The numbers that follow are not calculations or measurements: all are machine-learned estimates of what the specified method would give. Some random noise has been added.

We report the ML-predicted DFT (r2SCAN) relaxed interfacial work of separation for rock salt-type TiN(001) covered first with 9.0e14 atoms/cm² of Cl and then with Nb(110) (remark: not checked against measurements) as 0.19 J/m2.
In ML-predicted r²SCAN+rVV10, the work of separation after relaxation associated with the Ta(110)/MoSi-terminated A15-type Mo3Si(001) interface after the addition of 4.2e14 atoms/cm² of C (remark: this method has passed no lab check, and failed one on pairs that react) is about 4.19 J/m2.
For the relaxed interfacial work of separation of the RuAl(110)/HfO2(111) (baddeleyite type) interface with 2.1e14 atoms/cm² of Mn (remark: this method failed a lab check: a work of adhesion's change between two substrates), ML-predicted r²SCAN+rVV10 yields 1.47 J/m2.
ML-predicted DFT (r2SCAN) predicts the relaxed work of separation for rock salt-type HfC(001) coated with Ag(001), with an amount of N equivalent to 0.69 ML at the boundary (remark: not checked against measurements) to be about 0.92 J/m2.
